Estimates for ideal, clean interfaces

Q: What does ML-r2SCAN+rVV10 give for Ca2Sn (100) on top of Ca2V2O7 (100)?
A: The work of separation is 1.4 J/m².